Surrogate-model predictions

Pmmn TaNi3(100) on P-31m CaSb2O6(10-11) | surrogate r2SCAN+rVV10 (remark: this method failed a lab check: work of separation) | work of separation: 2.6 J/m²
B2 NdZn (111)/face-centered cubic Au (111) | surrogate r2SCAN+rVV10 | work of separation: 2.9 J/m²
Pm-3n Nb3Sn(111) on Fm-3m La(111) | surrogate r2SCAN+rVV10 | work of separation: 2.7 J/m²
P-421m BaSe3(001) on Fm-3m MgS(100) | surrogate r2SCAN+rVV10 | work of separation: 0.3 J/m²